Machine-learning estimates, not calculations

{"compound": "P6/mmm TaB2(10-11) on F-43m CuI(110)", "method": "ML-r2SCAN+rVV10", "remark": "this method failed a lab check: work of separation", "work of separation [J/m2]": 0.98}